sodium (110) on zirconium silicate (100) (zircon type)
functional: ML-r2SCAN+rVV10
remark: this method failed a lab check
work of separation W_sep: 0.7 J/m2

Be(0001) on LiYF4(112) (scheelite structure)
functional: ML-r2SCAN+rVV10
remark: this method failed a lab check
work of separation W_sep: 0.4 J/m2

nickel monoaluminide (110) on cobalt disilicide (110) (fluorite type)
functional: ML-r2SCAN+rVV10
remark: this method failed a lab check
work of separation W_sep: 3.3 J/m2

W(110) on MoO2(010) (tugarinovite structure)
functional: ML-r2SCAN+rVV10
remark: this method failed a lab check
work of separation W_sep: 3.2 J/m2